At the ML-HSE06 hybrid DFT level, K$_{16}$In$_4$GeSe$_{12}$ in I23 shows a low-frequency dielectric constant of 8.6.
According to ML-r2SCAN+rVV10 with HSE06 band edges, monoclinic MoTe$_2$(001) on a tetragonal BaO$_2$(001) substrate (remark: this method failed a lab check) has an electron Schottky barrier of 2.69 eV.
According to ML-r2SCAN+rVV10 with HSE06 band edges, B-type pentoxide-structured Nb$_2$O$_5$(111) with a CuZn(110) overlayer has an electron Schottky barrier of 0.49 eV.
According to ML-r2SCAN+rVV10 with HSE06 band edges, tetragonal Ba$_2$ZnN$_2$(001) on tetragonal BaWO$_4$(101) has a valence band offset E$_v$(film) − E$_v$(substrate) of 4.44 eV.
At the ML-HSE06 hybrid DFT level, Rb2MgNiH6 in P-3m1 shows an estimated energy gap of 3.00 eV.
At the ML-r2SCAN with hybrid band edges level, amorphous Al0.5Dy0.5O1.09N0.27 on 4H-SiC (remark: a learned potential made the glass; this method failed a lab check; 4f levels left out) shows a CBO (insulator minus the semiconductor) of 0.41 eV.
According to ML-r2SCAN+rVV10 with HSE06 band edges, hexagonal C(0001) on a hexagonal ZnO(11$\bar{2}$0) substrate (remark: this method failed a lab check) has an electron Schottky barrier of 0.52 eV.
According to ML-r2SCAN+rVV10, PdBiP in P2/m has an enthalpy of formation of -0.25 eV/atom.